Machine-learning estimates, not calculations

formula  theory  remark  separation work [J/m^2]
Fd-3m PrPt2(110) on Fm-3m NaCl(110)  estimated r²SCAN+rVV10  this method failed a lab check: work of separation  0.85
P63/mmc Hf(10-11) on Fm-3m PrH2(110)  estimated r²SCAN+rVV10  -  2.01
SiC (100) (F-43m) covered by BAsO4 (100)  estimated r²SCAN+rVV10  -  2.18
CdSnAs2 (110) covered by Zr3Al3C5 (0001)  estimated r²SCAN+rVV10  this method failed a lab check: work of separation  1.73